# Output of a DFT surrogate for materials that may not exist

Calculations on Si replacing Al in AgCd2AlTe4 in I-42m, no. 121 with ML-HSE06 (remark: further charges may be stable) yield a transition level above valence band (+1/0) of 1.59 eV.

With ML-r2SCAN, we obtain for a dilute Si solute in titanium (Ti) in P63/mmc, no. 194 a heat of solution from its element of -1.37 eV.

Calculations on Ba2Ag3GaSn4 in P-1, no. 2 with ML-r2SCAN yield a bulk modulus of 51.5 GPa.

With ML-r2SCAN, we obtain for Be2Si2AsP3 in C2, no. 5 a formation energy of -0.41 eV/atom.